Approximate values from a learned model for possibly hypothetical materials (not first-principles results)

cubic K$_2$Te(111) on a hexagonal AlN(10$\bar{1}$0) substrate | ML-r2SCAN+rVV10 | potential step due to the interface dipole -1.9 eV
Fm-3m Mg2Sn(111) on P-4m2 Ga2AsP(100) [zincblende (110)] | ML-r2SCAN+rVV10 | potential step due to the interface dipole -1.5 eV
hexagonal NdGa$_2$(0001) on a cubic CaF$_2$(110) substrate | ML-r2SCAN+rVV10 | potential step due to the interface dipole 2.3 eV
tetragonal PdSe(110) on a hexagonal MoSe$_2$(0001) substrate | ML-r2SCAN+rVV10 | potential step due to the interface dipole 0.4 eV
hexagonal PtSb(10$\bar{1}$1) on an orthorhombic CaNb$_2$O$_6$(010) substrate, lattice match 2 | ML-r2SCAN+rVV10 | potential step due to the interface dipole 0.0 eV
cubic CdTe(110) on a cubic AgI(110) substrate | ML-r2SCAN+rVV10 | potential step due to the interface dipole -0.3 eV
hexagonal BN(0001) on a cubic SnF$_3$(100) substrate | ML-r2SCAN+rVV10 | potential step due to the interface dipole -0.1 eV
cubic HfMo$_2$(111) on a monoclinic In$_2$Si$_2$O$_7$(110) substrate | ML-r2SCAN+rVV10 | potential step due to the interface dipole -0.1 eV
rhombohedral AgScO$_2$(01$\bar{1}$2) on a tetragonal K$_2$MgH$_4$(001) substrate, lattice match 2 | ML-r2SCAN+rVV10 | potential step due to the interface dipole 1.7 eV
Pmc21 ScAlN2(110) [wurtzite (10-10)] on R-3m Ba3V2O8(0001), fit 2 | ML-r2SCAN+rVV10 | potential step due to the interface dipole 2.6 eV
hexagonal MoP(10$\bar{1}$0) on a rhombohedral MgCO$_3$(10$\bar{1}$4) substrate | ML-r2SCAN+rVV10 | potential step due to the interface dipole 0.5 eV
orthorhombic TlAgTe(001) on a cubic Lu$_2$O$_3$(110) substrate | ML-r2SCAN+rVV10 | potential step due to the interface dipole 1.1 eV
orthorhombic CaPtO$_3$(011) on a tetragonal Ga$_2$AsP(100) [zincblende (110)] substrate | ML-r2SCAN+rVV10 | potential step due to the interface dipole 0.6 eV
cubic NaCl(100) on a tetragonal Ba$_2$ZnN$_2$(110) substrate | ML-r2SCAN+rVV10 | potential step due to the interface dipole 0.5 eV
trigonal Ge$_3$N$_4$(10$\bar{1}$0) on a cubic SrCl$_2$(111) substrate | ML-r2SCAN+rVV10 | potential step due to the interface dipole 0.2 eV
Pm-3m KMgH3(110) on F-43m CuI(110) | ML-r2SCAN+rVV10 | potential step due to the interface dipole -1.1 eV
orthorhombic AuSn$_4$(010) on a cubic PbS(100) substrate | ML-r2SCAN+rVV10 | potential step due to the interface dipole 0.4 eV
orthorhombic TaB(001) on a cubic BaO(100) substrate | ML-r2SCAN+rVV10 | potential step due to the interface dipole 2.8 eV
orthorhombic CaMnO$_3$(001) on a cubic La$_2$Zr$_2$O$_7$(110) substrate | ML-r2SCAN+rVV10 | potential step due to the interface dipole 0.7 eV
tetragonal MgAs$_4$(100) on a rhombohedral Bi$_2$Se$_3$(0001) substrate | ML-r2SCAN+rVV10 | potential step due to the interface dipole -0.2 eV
F-43m ZnS(100) on Pa-3 PtAs2(100) | ML-r2SCAN+rVV10 | potential step due to the interface dipole 0.0 eV
hexagonal Sc$_2$O$_2$S(0001) on a cubic LaAlO$_3$(110) substrate | ML-r2SCAN+rVV10 | potential step due to the interface dipole 0.2 eV
cubic AgCl(100) on an orthorhombic AlGaN$_2$(010) [wurtzite (10-10)] substrate | ML-r2SCAN+rVV10 | potential step due to the interface dipole -0.6 eV
cubic NaBr(100) on a rhombohedral Tl$_2$O(0001) substrate | ML-r2SCAN+rVV10 | potential step due to the interface dipole -0.2 eV
orthorhombic KO(110) on an orthorhombic Sc$_2$Se$_3$(001) substrate | ML-r2SCAN+rVV10 | potential step due to the interface dipole -2.7 eV
P21/m HfTe3(001) on I-42d CuBS2(110) | ML-r2SCAN+rVV10 | potential step due to the interface dipole -0.1 eV
Pm-3m KZnF3(110) on Pn-3m Cu2O(110) | ML-r2SCAN+rVV10 | potential step due to the interface dipole 0.1 eV
Pnma CaTiO3(010) on Pmc21 ScAlN2(110) [wurtzite (10-10)] | ML-r2SCAN+rVV10 | potential step due to the interface dipole 0.7 eV
P63/mmc BN(0001) on R-3 CaPtF6(01-12) | ML-r2SCAN+rVV10 | potential step due to the interface dipole -0.3 eV
Cc Cu2SnS3(010) on P-3m1 ZrSe2(0001) | ML-r2SCAN+rVV10 | potential step due to the interface dipole -0.2 eV
film of rhombohedral lithium cobalt oxide (10-14) on chalcopyrite magnesium germanium arsenide (001) | ML-r2SCAN+rVV10 | potential step due to the interface dipole -0.7 eV
tetragonal LaOF(101) on a cubic La$_2$O$_3$(110) substrate | ML-r2SCAN+rVV10 | potential step due to the interface dipole 1.3 eV